Neural-network predictions (not simulated directly).

With ML-r2SCAN meta-GGA, we obtain for Y$_3$IrSn in Cmcm, no. 63 an average sound velocity of 2.23 km s⁻¹.
With ML-r2SCAN meta-GGA, we obtain for Sc$_4$CuAl$_2$Ga in R$\bar{3}$m, no. 166 an average sound velocity of 3.54 km s⁻¹.
Calculations on C$_{13}$H$_{11}$ClCuN$_3$ in Cmc2$_1$, no. 36 with ML-r²SCAN+rVV10 yield an average sound velocity of 2.00 km s⁻¹.
With ML-r2SCAN meta-GGA, we obtain for Mo2CuIn in Fm-3m an average sound velocity of 2.71 km s⁻¹.
With ML-r2SCAN meta-GGA, we obtain for ZnNi2P2 in I4/mmm an average sound velocity of 2.87 km s⁻¹.
With ML-r2SCAN meta-GGA, we obtain for TaTiMn$_8$Nb$_3$Fe in Pm$\bar{3}$m, no. 221 an average sound velocity of 3.61 km s⁻¹.
Calculations on BaSbPdNi in R3m, no. 160 with ML-r2SCAN meta-GGA yield an average sound velocity of 2.00 km s⁻¹.
With ML-r2SCAN meta-GGA, we obtain for Sc$_3$IrAu$_2$ in P4/mmm, no. 123 an average sound velocity of 2.28 km s⁻¹.
With ML-r2SCAN meta-GGA, we obtain for Sc$_2$UW$_2$ in I4/mcm, no. 140 an average sound velocity of 2.40 km s⁻¹.
With ML-r2SCAN meta-GGA, we obtain for Sc3Al3Zn6N10 in P21/m an average sound velocity of 4.78 km s⁻¹.
Calculations on BePdF6 in R32 with ML-r2SCAN meta-GGA yield an average sound velocity of 2.73 km s⁻¹.
Calculations on BaLaAgSe$_3$ in Pnma, no. 62 with ML-r²SCAN+rVV10 yield an average sound velocity of 2.24 km s⁻¹.